These calculated values have been blurred a little, so none is exact

When Si on Zn's site next to a vacancy of O in wurtzite ZnO in P63mc is calculated with approximate hybrid DFT (HSE06) (remark: Si_Zn–v_O(+4) may not be converged), the E<sub>CBM</sub> - E(4+/2+) is 0.77 eV. When the carbon-calcium pair (C<sub>O</sub>–Ca<sub>Zr</sub>) in baddeleyite (ZrO<sub>2</sub>) is calculated with approximate hybrid DFT (HSE06) (remark: the host may rearrange around C_O–Ca_Zr(+2)), the E<sub>CBM</sub> - E(4+/2+) is 2.26 eV. When the beryllium-carbon pair (Be<sub>Al</sub>–C<sub>N</sub>) in wurtzite AlN is calculated with approximate hybrid DFT (HSE06), the E<sub>CBM</sub> - E(0/−) is 3.76 eV. We ran approximate hybrid DFT (HSE06) on Ga on Si's site next to Hf on Si's site in α-quartz SiO2 in P3221 (remark: Ga_Si–Hf_Si(+1) has rearranged away from the named sites; Ga_Si–Hf_Si(0) has rearranged away from the named sites; the host may rearrange around Ga_Si–Hf_Si(+1)) and found that its E<sub>CBM</sub> - E(+/0) is 7.64 eV.